Ni3Ti3Ge2Si (P-62m) was studied in ML-r²SCAN, where its plasma frequency ω_p equals 2.06 eV.